Compound; Space group; Case; Functional; Remark; Result
MgIAt; Pnma, orthorhombic; -; ML-HSE; -; electronic dielectric constant 4.42
PtCoMg4Y2; P-1, triclinic; -; ML-r²SCAN; -; G-modulus 26.4 GPa
amorphous Si46Cu40Sc14 oxynitride with 45% N; -; -; ML-r2SCAN with HSE06's shift; "a learned potential made the glass; this method failed a lab check"; predicted optical band gap (Tauc) 3.71 eV
WPr2N4; Fddd, orthorhombic; (010) surface, from the bulk band edges; ML-HSE; 4f levels left out; VBM depth below vacuum 5.27 eV
C14H15N5S2; P-1, triclinic; N self-interstitial (N_i); ML-DD-RSH-CAM; further charges may be stable; (+/0) thermodynamic transition level above the valence band edge 1.41 eV
bilayer InBr3; -; -; ML-r2SCAN+rVV10; this method failed a lab check; energy per unit area required to separate the layers 0.176 J m⁻²
TiZnSO6; Pna21, orthorhombic; -; ML-r²SCAN; -; G-modulus 65 GPa
Pt8Sn3InCa8; I4/mmm, tetragonal; -; ML-r²SCAN; -; G-modulus 31.8 GPa
bilayer Sr2FeO3I; -; -; ML-r2SCAN+rVV10; this method failed a lab check; energy per unit area required to separate the layers 0.295 J m⁻²
CaxPb1−xZrO3 (x = 0.5)/PbSnO3 on KTaO3(001); -; -; an ML model of a dielectric-dependent hybrid with spin–orbit coupling; this method failed a lab check; conduction-band offset (PbSnO3 minus Ca0.5Pb0.5ZrO3) -1.80 eV
LuNiSb(110)/KCl(100) stack, lattice match 3; -; -; ML-r2SCAN+rVV10; this method failed a lab check; work per unit area to separate the interface into two free surfaces 0.50 J m⁻²
Bi2LiCs5; P63/mmc, hexagonal; (0001) surface, from the bulk band edges; ML-r2SCAN+rVV10; -; VBM depth below vacuum 1.92 eV
NbP(001)/cubic LaAlO3(110) stack; -; -; ML-r2SCAN+rVV10; this method failed a lab check; work per unit area to separate the interface into two free surfaces 2.24 J m⁻²
WLaB4; Cmmm, orthorhombic; (130) surface; ML-r²SCAN; -; surface energy σ 2.05 J m⁻²
Ca5Ge3 on CdSe(0001); -; -; ML-r2SCAN with HSE06 band edges; this method failed a lab check; Schottky barrier Φn -0.48 eV
TiRhAl5; P4/mmm; -; ML-r²SCAN; -; predicted Eg 0.00 eV